Properties predicted by machine learning for real and hypothetical materials:

Calculations on hexagonal Lu(0001)/cubic LiF(100), fit 2 with ML-r2SCAN+rVV10 (remark: this method failed a lab check) yield an ideal work of separation of 0.5 J/m². Calculations on NbNi4P16 in C2/c with an ML model of the bands' velocities (r2SCAN, with PBEsol's spin-orbit correction) yield an unscreened plasma frequency ω_p from the r²SCAN functional of 1.8 eV. Calculations on AuGe2Nb in P4/nmm, No. 129 with ML-GGA-PBEsol yield a modulus of rigidity (G) of 63 GPa. Calculations on an InGaAs (In content 37.5%)/InAlAs (In content 18.75%) heterostructure, pseudomorphic on In0.125Al0.875Sb(001) with ML-HSE06 + SOC (remark: this method failed a lab check) yield a conduction band lineup (second layer measured from the first layer) of 0.8 eV. Calculations on the N6TaTi4(100) surface in C2/m, No. 12 with ML-RPBE yield a RPBE-calculated adsorption energy E_ads for CO of -0.5 eV. Calculations on O8Ta2ThZn in C2, No. 5 with ML-r2SCAN, quasi-harmonic to first order yield a r2SCAN-calculated average linear thermal expansivity at T = 300 K of 8 ppm/K. Calculations on the F6NbNi(011) surface in P-1, No. 2 (from the bulk band edges) with ML-HSE yield a valence band maximum below the vacuum level of 6.7 eV. With ML-HSE, we obtain for Nb2O6Sr in Pmma, No. 51 an estimated band gap E_g of 3.4 eV. Calculations on La migration by the interstitial mechanism in La2NbO5 in Pmma (charge: 2, path: the easiest) with ML-HSE06 on a learned potential's paths yield a barrier height for migration of 1.7 eV. With ML-r²SCAN, we obtain for AsO4Sc in I4_1/a, No. 88 (remark: without LO-TO splitting) a highest-frequency Γ mode without LO–TO splitting of 831 cm-1. With ML-r2SCAN+rVV10 with HSE06 band edges, we obtain for Fm-3m GeTe(100) on F-43m SiC(100) a valence band lineup (film measured from the substrate) of 2.1 eV. With an ML model of a dielectric-dependent hybrid + SOC, we obtain for a LaSc0.5In0.5O3/BiLuO3 heterostructure, pseudomorphic on Ba0.5Pb0.5HfO3(001) (remark: this method failed a lab check) a conduction band lineup (second layer measured from the first layer) of -1.7 eV. Calculations on Ca2GaN4P in I-4, No. 82 with ML-r2SCAN, without spin-orbit coupling, averaged at 300 K, over all directions yield a direction-averaged hole mass of 1.4 m0. Calculations on an Ag(001) coating on ScB2(10−11) (aluminium diboride structure) with ML-r2SCAN+rVV10 (remark: this method failed a lab check) yield an ideal work of separation of 2.2 J/m². Calculations on Cl and Cr on each other's sites in ClCrInO4 in C2/m, No. 12 (charge: 0) with ML-r2SCAN+U yield an E_f (close antisite pair) of 5.3 eV. With ML-r2SCAN+rVV10, we obtain for the (21-1) surface of Hf4ON in P21/c a work function Φ of 3.7 eV. Calculations on Ba13Sn8Si6Sb22 in I-42m with ML-r2SCAN+rVV10 yield a compression modulus of 35 GPa. With ML-HSE06 on a learned potential's paths, we obtain for Ba migration by the vacancy mechanism in BaV2O6 in C222 (charge: 2, path: the easiest) a barrier height for migration of 1.6 eV. With ML-r2SCAN with HSE06's shift, we obtain for a-Ga18Ge15Si67 (remark: a learned potential made the glass; this method failed a lab check) an estimated Tauc optical gap of 1.2 eV. With ML-r²SCAN, we obtain for the Ba4In6O13(100) surface in Iba2, No. 45 (from the bulk band edges) a valence band maximum below the vacuum level of 5.4 eV. With ML-HSEsol, we obtain for BaBi2Sb2O9 in P-3m1 an estimated band gap E_g of 3.6 eV. With ML-r2SCAN+rVV10 with HSE06 band edges, we obtain for the NbSe2–1L SnSe2 interface (remark: this method failed a lab check) a barrier height Φ_Bn of 0.6 eV. Calculations on the Cs2F6TlV(0001) surface in R-3m, No. 166 with ML-r2SCAN+U yield a valence band maximum below the vacuum level of 3.4 eV. Calculations on Ta3Cu3Te2S6 in Cc with ML-GGA-PBEsol yield a resistivity ρ at 300 K of 93 uOhm cm.